Q: What does ML-r²SCAN give for La3Rh on amorphous ZrO2 (remark: a learned potential made the glass)?
A: The unrelaxed W_sep is 3.6 J/m².

Task: estimate the ML-r²SCAN result for Ba₃Ru/amorphous SiO₂ (remark: a learned potential made the glass).
Answer: unrelaxed W_sep 2.4 J/m²

Task: estimate the ML-r²SCAN result for Ag₃Mo/amorphous Al₂O₃ (remark: a learned potential made the glass).
Answer: unrelaxed W_sep 0.6 J/m²

Task: estimate the ML-r²SCAN result for PbTi/amorphous HfO₂, with 2 O/nm² at the interface (remark: a learned potential made the glass).
Answer: unrelaxed W_sep 2.3 J/m²

Task: estimate the ML-r²SCAN result for Ni3Ag on amorphous ZrO2 (remark: a learned potential made the glass).
Answer: unrelaxed W_sep 1.1 J/m²

Task: estimate the ML-r²SCAN result for Pd₃Ca/amorphous ZrO₂ (remark: a learned potential made the glass).
Answer: unrelaxed W_sep 2.2 J/m²

Task: estimate the ML-r²SCAN result for crystalline Nb₃HfC₄/amorphous ZrO₂ (remark: a learned potential made the glass).
Answer: unrelaxed W_sep 1.9 J/m²

Task: estimate the ML-r²SCAN result for Pb₃Pt/amorphous SiO₂ (remark: a learned potential made the glass).
Answer: unrelaxed W_sep 0.1 J/m²

Task: estimate the ML-r²SCAN result for crystalline Hf3Nb on amorphous HfSiO4 (remark: a learned potential made the glass).
Answer: unrelaxed W_sep 3.2 J/m²

Q: What does ML-r²SCAN give for crystalline MoHfC₂/amorphous Al₂O₃, with 4.5 O/nm² at the interface (remark: a learned potential made the glass)?
A: The unrelaxed W_sep is 2.6 J/m².

Q: What does ML-r²SCAN give for crystalline Re/amorphous HfSiO₄, with 7 O/nm² at the interface (remark: a learned potential made the glass)?
A: The unrelaxed W_sep is 0.8 J/m².

Q: What does ML-r²SCAN give for crystalline TaZr/amorphous Al₂O₃, with 4.5 O/nm² at the interface (remark: a learned potential made the glass)?
A: The unrelaxed W_sep is 2.7 J/m².

Task: estimate the ML-r²SCAN result for Hf₃Sr/amorphous HfSiO₄, with 2 O/nm² at the interface (remark: a learned potential made the glass).
Answer: unrelaxed W_sep 2.4 J/m²

Q: What does ML-r²SCAN give for Pt3Ba on amorphous HfO2 (remark: a learned potential made the glass)?
A: The unrelaxed W_sep is 1.8 J/m².

Task: estimate the ML-r²SCAN result for IrSb/amorphous ZrO₂ (remark: a learned potential made the glass).
Answer: unrelaxed W_sep 0.2 J/m²

Q: What does ML-r²SCAN give for Ba₃Ni/amorphous SiO₂ (remark: a learned potential made the glass)?
A: The unrelaxed W_sep is 2.5 J/m².

Q: What does ML-r²SCAN give for Ti₃Cd/amorphous Al₂O₃, with 4.5 O/nm² at the interface (remark: a learned potential made the glass)?
A: The unrelaxed W_sep is 2.5 J/m².

Q: What does ML-r²SCAN give for crystalline Mo₃NbN₄/amorphous Al₂O₃ (remark: a learned potential made the glass)?
A: The unrelaxed W_sep is 1.5 J/m².

Q: What does ML-r²SCAN give for RuTa on amorphous HfO2 (remark: a learned potential made the glass)?
A: The unrelaxed W_sep is 3.1 J/m².

Task: estimate the ML-r²SCAN result for crystalline CdW/amorphous ZrO₂, with 4.5 O/nm² at the interface (remark: a learned potential made the glass).
Answer: unrelaxed W_sep 2.7 J/m²

Task: estimate the ML-r²SCAN result for TcTi/amorphous ZrO₂, with 4.5 O/nm² at the interface (remark: a learned potential made the glass).
Answer: unrelaxed W_sep 3.9 J/m²

Task: estimate the ML-r²SCAN result for ZrPb/amorphous Al₂O₃, with 4.5 O/nm² at the interface (remark: a learned potential made the glass).
Answer: unrelaxed W_sep 2.5 J/m²

Task: estimate the ML-r²SCAN result for largely disordered Lu/amorphous ZrO₂ (remark: a learned potential made the glass).
Answer: unrelaxed W_sep 5.5 J/m²

Task: estimate the ML-r²SCAN result for Ir₃Tl/amorphous Al₂O₃ (remark: a learned potential made the glass).
Answer: unrelaxed W_sep 0.5 J/m²

Task: estimate the ML-r²SCAN result for RuY/amorphous HfSiO₄, with 7 O/nm² at the interface (remark: a learned potential made the glass).
Answer: unrelaxed W_sep 2.3 J/m²

Task: estimate the ML-r²SCAN result for crystalline RhTi/amorphous HfO₂, with 7 O/nm² at the interface (remark: a learned potential made the glass).
Answer: unrelaxed W_sep 4.0 J/m²

Q: What does ML-r²SCAN give for Mg₃Y/amorphous Al₂O₃ (remark: a learned potential made the glass)?
A: The unrelaxed W_sep is 2.0 J/m².

Q: What does ML-r²SCAN give for Os₃Mg/amorphous HfSiO₄, with 4.5 O/nm² at the interface (remark: a learned potential made the glass)?
A: The unrelaxed W_sep is 2.1 J/m².

Task: estimate the ML-r²SCAN result for Zr₃Al/amorphous HfO₂ (remark: a learned potential made the glass).
Answer: unrelaxed W_sep 3.3 J/m²

Q: What does ML-r²SCAN give for crystalline Ni₃Ir/amorphous ZrO₂, with 7 O/nm² at the interface (remark: a learned potential made the glass)?
A: The unrelaxed W_sep is 2.1 J/m².

Task: estimate the ML-r²SCAN result for crystalline Ir₃Cu/amorphous SiO₂ (remark: a learned potential made the glass).
Answer: unrelaxed W_sep 0.5 J/m²

Q: What does ML-r²SCAN give for crystalline Os3Tc on amorphous Al2O3 (remark: a learned potential made the glass)?
A: The unrelaxed W_sep is 1.5 J/m².